Values estimated by a neural network for materials that may not exist (not calculations):

ML-HSE06 run on Na₅NbZn₃Mo (Pccm, #49) finished: predicted bandgap energy = 0.0 eV
ML-r²SCAN+rVV10 run on amorphous In₂O₃-Al₂O₃-SnO₂ (molar ratio 37.3:21.4:41.3) (remark: a learned potential made the glass) finished: density ρ = 6.0 g/cm^3
ML-r2SCAN run on crystalline V₃Al–amorphous Al₂O₃ interface (remark: a learned potential made the glass) finished: ideal work of separation with unrelaxed surfaces = 2.9 J m⁻²
ML-HSE06 + SOC run on In₀.₇₅Al₀.₂₅As₀.₈₇₅Sb₀.₁₂₅/In₀.₈₇₅Ga₀.₁₂₅As₀.₃₁₂₅P₀.₆₈₇₅ heterostructure, strained to InAs (110) (remark: this method failed a lab check) finished: barrier height for electrons going from In₀.₇₅Al₀.₂₅As₀.₈₇₅Sb₀.₁₂₅ to In₀.₈₇₅Ga₀.₁₂₅As₀.₃₁₂₅P₀.₆₈₇₅ = -0.1 eV
ML-r²SCAN+U run on falottaite (MnC₂O₄·3H₂O) finished: predicted bandgap energy = 3.0 eV
ML-r2SCAN run on NaBa₃GaSnS₄ (Pm, #6), neutral sulfur vacancy, sulfur-rich environment finished: formation enthalpy = 4.0 eV
ML-r²SCAN+rVV10 run on monoclinic Ta₂O₅(100) covered by Co2Si-type Ni₂Ge(001) (remark: this method failed a lab check) finished: ideal work of separation (W_sep) = 1.2 J m⁻²
ML-r2SCAN run on AgInF₄ (C2/c, #15) finished: bulk elastic modulus = 60 GPa
ML-HSE06 run on BaHfSe2S (P4/mmm) finished: predicted bandgap energy = 1.0 eV
ML-r2SCAN run on CuFe(NO)(BiN)₅ (I4mm, #107) finished: predicted bandgap energy = 0.0 eV
ML-r²SCAN+rVV10 run on (001) SnP₂O₃Cl₈ surface (P1̄, #2) finished: VBM depth below vacuum = 7.6 eV
ML-r²SCAN and PBEsol+U run on SrMn₂P₂ (P3̄m1, #164) finished: static dielectric constant = 16
an ML model of a dielectric-dependent hybrid + SOC run on β-Al₀.₇₅Ga₁.₂₅O₃/β-Al₀.₇₅In₀.₂₅GaO₃ heterostructure, strained to β-Al₁.₅Ga₀.₅O₃ (2̄01) (remark: this method failed a lab check) finished: barrier height for holes going from β-Al₀.₇₅Ga₁.₂₅O₃ to β-Al₀.₇₅In₀.₂₅GaO₃ = -0.3 eV
ML-r2SCAN run on Zr₆CuZn₅ (Immm, #71), one zirconium and one zinc atom with their lattice sites swapped, charge: 0 finished: swap energy ΔE_swap for two nearby atoms = 1.2 eV
ML-r²SCAN+rVV10 run on MnRh₂Te₄ (Fd3̄m, #227) finished: hole effective mass mh* = 1.5 m0
ML-r2SCAN run on SrMg₆Ag₄ (P6̄m2, #187), neutral silver vacancy, silver-rich environment finished: formation enthalpy = 0.8 eV
ML-r²SCAN with HSE06 band edges run on HgMg₂N₂ (P3̄m1, #164), oxygen dopant on a nitrogen site, under the most favorable growth conditions for the defect (remark: further charges may be stable) finished: defect formation enthalpy with the Fermi energy at midgap = 1.1 eV
ML-r²SCAN+rVV10 with HSE06 band edges run on single-layer arsenene/W(100) (remark: this method failed a lab check) finished: electron Schottky barrier = 1.2 eV
ML-HSE06 run on Cd₂ZnSe₃ (Imm2, #44), copper dopant on a zinc site (remark: further charges may be stable) finished: trap level Et − Ev (0/+) = 0.0 eV
ML-r²SCAN+rVV10 run on Na₂MnSe₃ (C2/m, #12), neutral selenium vacancy, selenium-rich environment finished: formation enthalpy = 1.2 eV
ML-DD-RSH-CAM run on ordered Mg₀.₅Zn₀.₅Se (P4̄m2, #115), aluminum dopant on a magnesium site (remark: further charges may be stable) finished: trap level Et − Ev (0/+) = 3.7 eV
ML-r2SCAN run on Sc5Sn3 on GaAs(110) finished: interfacial energy = -0.8 J m⁻²
ML-r2SCAN run on (001) KCu₃S₂ surface (C2/m, #12) finished: VBM depth below vacuum = 1.7 eV
ML-r²SCAN+rVV10 run on Ca₃GeS₄ (Pmm2, #25) finished: bulk elastic modulus = 59 GPa
ML-r2SCAN run on Sr₄La₃Y₂Pb₃F₃₅ (P2₁/c, #14) finished: average electron effective mass = 1.5 m0
ML-r2SCAN run on Zr6Ti6Ga2N3 (Cmcm) finished: shear modulus G = 87 GPa
ML-r2SCAN run on fcc Au, isolated Ni impurity finished: heat of solution ΔH_sol from the pure element = 0.5 eV
ML-r²SCAN+rVV10 with HSE06 band edges run on ZnTl2TeSe3 (P1), Zn vacancy, in the growth that favours it most (remark: further charges may be stable) finished: defect formation enthalpy with the Fermi energy at midgap = 1.1 eV
ML-r²SCAN+rVV10 run on Ti3Sn (Cmcm), (010) surface finished: surface energy = 1.7 J m⁻²
ML-r²SCAN+rVV10 run on Sn₃Te₄Rh₂Au₁₀ (Imm2, #44) finished: E_f = -0.1 eV per atom
ML-r²SCAN+rVV10 with HSE06 band edges run on Ba3Zr2Se7 (I4/mmm), Ba vacancy, in the growth that favours it most (remark: further charges may be stable) finished: defect formation enthalpy with the Fermi energy at midgap = 1.6 eV
ML-r²SCAN+U run on Lu₂Co(SO₄)₂(SeO₃)₂ (P1̄, #2) finished: average electron effective mass = 25 m0